Neural-network predictions for known or invented materials (not calculations).

Compound; Space group; Functional; Worst-axis ρ0λ [×10⁻¹⁶ Ω m²]
Ag11CaSi; #12; ML-r²SCAN; 18.3
ZnRh4Sr2Ge3; #115; ML-r²SCAN; 27.5
GaCu4Pt; #164; ML-r²SCAN; 10.1
Cu9Ga12Zn3Ca2Sr4; #115; ML-r²SCAN; 27.9
IrSr3Ba; #36; ML-r2SCAN+rVV10; 54
Sc5Co8Si2Ge3C4; Cmcm; ML-r²SCAN; 53
Ca8NbMo7O32; P-4; ML-r2SCAN+U; 343
YPd2Au10; Fmmm; ML-r²SCAN; 19.3
NiNb6As4; #63; ML-r²SCAN; 33.9
VNi3Te2S2; #35; ML-r²SCAN; 52
Fe4ZrTa5; #12; ML-r²SCAN; 25.3
Pd2Sn4Ag3Al4Mg5La2; #115; ML-r²SCAN; 52
RhNi2Sc8; #12; ML-r²SCAN; 38.7
Ti4VN5; C2/m; ML-r²SCAN; 22.7
GaZnK4; #123; ML-r2SCAN+rVV10; 78
Al2GaAu6; #12; ML-r²SCAN; 15.7
Y4Sc4Si3As3Ir2; Pmm2; ML-r²SCAN; 84
Au2PtBa3; #65; ML-r²SCAN; 18.4
Rb24Ni3H8Pd; #47; ML-r²SCAN; 146
Ga4Al2Zr3; #12; ML-r²SCAN; 43.1
AgSb2TeSe3; #6; ML-r2SCAN+rVV10; 74
GaZn2V; #139; ML-r²SCAN; 27.8
Ag2GaSr16Sb3; #12; ML-r²SCAN; 97
In4Zn5As2; #55; ML-r²SCAN; 39.3
Tm3As2P; #164; ML-r²SCAN; 87
V5Pt2La; #71; ML-r²SCAN; 29.2
Ti3NbIr; I-4m2; ML-r²SCAN; 21.6
HfVAl; Imma; ML-r²SCAN; 29.8
SnScAg4; #74; ML-r²SCAN; 25.7
Cu9Mg2Y; #166; ML-r²SCAN; 15.1
Mg2Pt3Al; Cmmm; ML-r²SCAN; 19.5
Ir6MnV; #187; ML-r²SCAN; 13.1